These calculated values have been blurred a little, so none is exact

When substitutional Mn on the Ga sublattice beside a Cd_Ga substitution in wurtzite GaN [P63mc] is calculated with approximate HSE06, the binding energy (positive if they attract) (Cd_Ga(-1) + Mn_Ga(+1) → Cd_Ga–Mn_Ga(0)) is 0.68 eV. We ran approximate HSE06 on Mg at a Si site paired with Mg substituting for Si in 4H-SiC [P63mc] (remark: Mg_Si–Mg_Si can rearrange into a lower defect) and found that its binding energy (positive if they attract) (Mg_Si(-1) + Mg_Si(0) → Mg_Si–Mg_Si(-1)) is 0.16 eV.